SrWO4 (strontium tungstate) (space group I41/amd)
functional: ML-r²SCAN+rVV10
average electron effective mass: 1.01 m₀

Cu-Sn-Ag compound Cu4Sn5Ag (space group P4/mmm)
functional: ML-r²SCAN
unscreened plasma frequency: 7.48 eV

Mg3Be6Tl2Zn2S12 (space group Ibam)
functional: ML-r²SCAN+rVV10
shear modulus μ: 31.3 GPa

barium lanthanum hydride Ba3LaH9 (space group Cm), V_La×, La-rich
functional: ML-r²SCAN
formation energy: 5.18 eV

Tl2TcBr5Cl (space group I4mm)
functional: ML-r²SCAN+rVV10
effective mass of a hole (m*_h): 1.74 m₀

monolayer α-In2Se3 (tetrahedral indium down)/vanadium(110)
functional: ML-r²SCAN+rVV10
work per unit area to rigidly separate the interface: 5.72 J/m²

Ba-Ga-In compound Ba2Ga2In (space group C2/c)
functional: ML-r²SCAN
formation energy from the elements: -0.51 eV/atom

CuZn(110) on Sn-terminated zirconium tin carbide (0001) (211 MAX structure)
functional: ML-r²SCAN+rVV10
remark: this method failed a lab check
ideal work of separation (W_sep): 2.20 J/m²

lithium indium molybdenum oxide LiInMo3O8 (space group P3m1), H_i, defect formation energy minimized over growth conditions
functional: ML-r²SCAN with HSE06 band edges
remark: further charges may be stable
defect formation energy E^f for a mid-gap Fermi level: 0.90 eV

TlAg47S24 (space group Pm)
functional: ML-HSE06
predicted bandgap energy: 1.43 eV

a-GeO2–ZnO–In2O3 (45.2 mol% GeO2, 41.8 mol% ZnO, 13 mol% In2O3)
functional: ML-r²SCAN+rVV10
remark: a learned potential made the glass
modulus of elasticity: 86 GPa

protactinium nitride (110)/TiRhSb(110) (F-43m)
functional: ML-r²SCAN+rVV10 with HSE06 band edges
remark: this method failed a lab check
electron Schottky barrier: 0.75 eV

Sc-Au-In compound Sc3Au4In2 (space group I4/mmm)
functional: ML-r²SCAN
predicted bandgap energy: 0.00 eV

amorphous Ho0.8Nb0.2O1.7/4H-SiC gate stack
functional: ML-r²SCAN with hybrid band edges
remark: a learned potential made the glass; this method failed a lab check; 4f levels left out
conduction band offset (CBO, barrier for electrons): -0.10 eV

Sr4(CO3)2(O2) (space group P-1)
functional: ML-r²SCAN
effective mass of a hole (m*_h): 6.3 m₀

Ca11Si4O18S (space group C222)
functional: ML-r²SCAN
formation energy from the elements: -3.26 eV/atom

C21H15BrOS (space group P-1)
functional: ML-r²SCAN+rVV10
effective mass of a hole (m*_h): 8.0 m₀

a-La20Sb26Se54 (at.%)
functional: ML-r²SCAN+rVV10
remark: a learned potential made the glass
ΔE_f: -0.89 eV/atom

PtSn in contact with AlGaN2(000-1)
functional: ML-r²SCAN
interfacial energy γ: 2.18 J/m²

sodium tantalate/rubidium tantalate interface (substrate: CaZr0.5Ge0.5O3(001))
functional: an ML model of a dielectric-dependent hybrid + SOC
remark: this method failed a lab check
valence-band edge of NaTaO3 above that of RbTaO3: -0.14 eV

CdAg4Ge2S7 (space group Cc)
functional: ML-HSE06
formation energy from the elements: -0.38 eV/atom

NdTa2O5 (space group Cmcm)
functional: ML-r²SCAN
formation energy from the elements: -3.05 eV/atom

amorphous Sc0.5Ge0.5O1.07N0.46/gallium nitride gate stack
functional: ML-r²SCAN with hybrid band edges
remark: a learned potential made the glass; this method failed a lab check
conduction band offset (CBO, barrier for electrons): 1.21 eV

niobium chromium silicide Nb3Cr8Si (space group P3m1)
functional: ML-r²SCAN
unscreened plasma frequency: 2.91 eV